Rough figures, taken from calculations and perturbed at random.

The short answer is that the approximate HSE segregation energy (from the interior of Si) for the Si0.5Ge0.5/Si(110) heterostructure with an interfacial Ge or Si atom replaced by Bi (1.19 x 10^14 cm^-2) (remark: the alloy is an ordered stand-in) is about 0.05 eV.
The approximate HSE number for the migration barrier (along [0 1 0]) of O-vacancy-assisted migration of O-site F in θ-Al2O3 (q=+1) (remark: At the highest saddle the closed shell isn't the lowest electronic state) is 3.82 eV.
Q: What is the approximate r²SCAN transition level above valence band (0/-1) for the La–Na complex (La_Ca–Na_Ca) in fluorite CaF2? A: 7.9 eV.
In the approximate HSE description of migration of the O interstitial in zinc blende ZnTe (q=-2), the migration barrier (in all three dimensions) is 1.85 eV.
Q: What is the approximate HSE transition level below conduction band (+1/0) for the Ca–Y complex (Ca_Al–Y_Al) in wurtzite AlN (P63mc, hexagonal)? A: about 5.10 eV.
Estimated binding energy (positive if they attract) (Zr_Hf(0) + H_i(+1) → Zr_Hf–H_i(+1)) for the Zr–H complex (Zr_Hf–H_i) in baddeleyite-type HfO2 (approximate HSE): 0.5 eV.
Approximate r2SCAN+rVV10 with HSE06 band edges | 1L-PtSTe/1L-molybdenum disulfide | electron barrier from the lower sheet into the upper | 0.3 eV
Evaluating the binding energy (positive if they attract) (N_O(-1) + v_O(0) → N_O–v_O(-1)) for the N–vacancy complex (N_O–V_O) in ordered Hf0.5Zr0.5O2 (Pc, monoclinic, chemically ordered alloy) (remark: a level of N_O–v_O may be missing) with approximate PBE0 gives about 0.24 eV.
For a crystalline Hf3MoC4 gate on a-Al2O3, interfacial oxygen 4.5 nm⁻² (remark: a learned potential made the glass), we find the approximate r²SCAN unrelaxed work of separation to be 2.83 J/m².
Question: For the H interstitial at the interface between GaP and the Si(001) substrate (1.69 x 10^14 cm^-2), what is the segregation energy (from the interior of GaP) in approximate r²SCAN? Answer: -0.40 eV.
If you need the binding energy (positive if they attract) (F_O(-1) + F_O(-1) → F_O–F_O(-2)) for the F–F complex (F_O–F_O) in quartz-type GeO2, approximate r²SCAN gives -0.41 eV.
The approximate r2SCAN+rVV10 with HSE06 band edges prediction for the electron barrier from the lower sheet into the upper of 1L-magnesium iodide/1L-titanium nitride bromide is 3.0 eV.
With exchange and correlation described by approximate r2SCAN+rVV10 with HSE06 band edges, the conduction offset (film less substrate) for Pnma GeSe(100) on R-3m Ba2NF(10-11) is about -0.67 eV.
In approximate r²SCAN, the segregation energy per defect associated with a Ru (21-30) GB whose interstitial sites 1 and 2 are occupied by O and C solutes respectively is -1.25 eV.
Using approximate r2SCAN with HSE06 band edges, we find that the electron barrier for triiron silicide/AlGaN2(000-1) (remark: this method failed its lab check) is 1.61 eV.
The approximate HSE data give the binding energy (positive if they attract) (Lu_Hf(-1) + Mg_Hf(-2) → Lu_Hf–Mg_Hf(-3)) for the Lu–Mg complex (Lu_Hf–Mg_Hf) in monoclinic HfO2 (P21/c, monoclinic) as about -0.2 eV.
